Neural-network predictions for materials that may not exist (not simulated directly).

Formula & Symmetry & System & Method & Remark & Result \\
\hline
Rb$_{3}$Bi$_{2}$ & C2/c & (021) surface plane & ML-r²SCAN+rVV10 & - & work function Φ 2.27 eV \\
LiHf$_{2}$ZrIn$_{3}$Cu$_{2}$S$_{9}$ & P2$_{1}$ & - & ML-DFT (r2SCAN) & - & shear modulus 21.4 GPa \\
HfZrAg & Fmmm & - & ML-DFT (r2SCAN) & - & bulk modulus B$_{0}$ 112 GPa \\
RaScInTe4 & I-4 & - & ML-DFT (r2SCAN) & - & ε$_{elec}$ from r2SCAN 6.59 \\
Cs3K2PuF9 & P-3m1 & F migration by the vacancy mechanism, charge: -1, path: the easiest & ML-HSE06 on a learned potential's paths & - & E$_{mig}$ 0.33 eV \\
HfNi$_{6}$Ge$_{6}$O$_{20}$ & P$\bar{3}$c1 & - & ML-r²SCAN+U & - & electron band mass 0.38 m_0 \\
NbSb$_{2}$(20$\bar{1}$) on a CoSb$_{3}$(110) substrate & - & - & ML-r²SCAN+rVV10 & this method failed a lab check & work of interfacial separation 1.49 J/m2 \\
Sc2Se2S & R-3m & - & ML-r²SCAN+rVV10 & - & electron band mass 0.65 m_0 \\
ErSb/InP(110) & - & - & ML-r²SCAN with HSE06 band edges & this method failed a lab check; 4f levels left out & n-type Schottky barrier height 0.26 eV \\
Hf$_{3}$As & R$\bar{3}$c & - & ML-DFT (r2SCAN) & - & estimated band gap E$_{g}$ 0.00 eV \\
amorphous As34S31Se35 & - & - & ML-DFT (r2SCAN) & a learned potential made the glass & static dielectric constant 9.4 \\
Rb$_{8}$Li$_{3}$Hf$_{3}$Mn$_{2}$O$_{21}$ & Pm & - & ML-r²SCAN+U & - & electron band mass 12.2 m_0 \\
Na2PdO2 & Immm & - & ML-DD-RSH-CAM with spin-orbit coupling & - & estimated band gap E$_{g}$ 4.46 eV \\
Mg$_{8}$Cd$_{4}$TeSe$_{7}$S$_{4}$ & P3m1 & - & ML-r²SCAN+rVV10 & without LO-TO splitting & highest optical phonon frequency at Γ 366 cm-1 \\
Zr$_{2}$Ru$_{5}$SiLi$_{2}$ & P4/mbm & - & ML-DFT (r2SCAN) & - & shear modulus 73 GPa \\
Y$_{5}$Sc$_{3}$Se$_{8}$ & R$\bar{3}$m & (01$\bar{1}$5) surface plane & ML-DFT (r2SCAN) & - & work function Φ 2.81 eV \\